Approximate values: calculated results with some random noise added.

System: Pnma SrSnO3(010) on P-3m1 BaMg2Bi2(0001); functional: approximate r2SCAN+rVV10 with HSE06 band edges; conduction offset (film less substrate): about -0.6 eV.
The predicted conduction offset (film less substrate) for monoclinic HfS₃(001) deposited on rhombohedral Al₂O₃(011̄2), using approximate r2SCAN+rVV10 with HSE06 band edges, is about -5.2 eV.
In approximate r2SCAN+rVV10 with HSE06 band edges, the conduction offset (film less substrate) associated with Pca21 ZrO2(100) on R-3m BaNiF6(10-10) is about 3.85 eV.
What does approximate r2SCAN+rVV10 with HSE06 band edges give for the conduction offset (film less substrate) of cubic CeO₂(111) deposited on tetragonal Bi₂O₂Se(101)? 0.50 eV.
In approximate r2SCAN+rVV10 with HSE06 band edges, the conduction offset (film less substrate) associated with cubic RuSi(110) deposited on tetragonal AlInAs₂(112) [zincblende (110)] is 0.41 eV.
